Machine-learning estimates, not calculations

* cubic Y2O3 (space group Ia-3), interstitial Li next to interstitial Li: ML-HSE06 binding energy in the neutral charge state 0.55 eV
* zinc-blende GaAs, phosphorus substituting for arsenic paired with strontium in place of one gallium atom: ML-estimated HSE06 pair binding energy at total charge 0 0.32 eV
* silicon, Cr_i interstitial beside an antimony atom occupying a silicon site: estimated HSE06 (remark: shallow levels aren't counted) +2/+1 charge-state transition energy above the VBM 0.7 eV
* monoclinic HfO2, Y occupying one Hf site directly beside the Hf vacancy: ML-predicted HSE06 neutral binding energy 0.96 eV
* ZnS, Te_S–V_S complex in the 0 charge state, zinc-blende: ML-estimated r2SCAN rate-limiting migration barrier 2.8 eV
* β-Ga2O3, first-neighbour pair formed by Re substituting for Ga and Y substituting for Ga: ML-predicted HSE06 (remark: shallow levels aren't counted) transition level for +2/+1 relative to the VBM 2.48 eV
* α-Al2O3, nearest-neighbor pair of S replacing an O atom and a La_Al substitution: surrogate HSE06 binding energy associated with La_Al(0) + S_O(+2) → La_Al–S_O(+2) 1.39 eV
* bixbyite In2O3, V_O-Cl_i pair: surrogate HSE06 (remark: shallow levels aren't counted) transition level above valence band (+3/+2) 2.02 eV
* beta-Si3N4 (space group P63/m), O on N's site next to Zn on Si's site: ML-estimated HSE06 binding energy for O_N(+1) + Zn_Si(-2) → O_N–Zn_Si(-1) 2.38 eV
* alpha-quartz SiO2 (space group P3221), N_i defect as a nearest neighbour of substitutional F on the O site: ML-predicted HSE06 (remark: shallow levels aren't counted) transition level for 0/-2 relative to the VBM 7.14 eV
* rutile TiO2, Na substituting for Ti immediately neighbouring Lu on the Ti sublattice: ML-HSE06 stabilization energy of the pair in Lu_Ti(0) + Na_Ti(-1) → Lu_Ti–Na_Ti(-1) 0.36 eV
* BeO (space group P63mc), migration of interstitial S, wurtzite, charge -2: ML-predicted HSE06 rate-limiting migration barrier 2.32 eV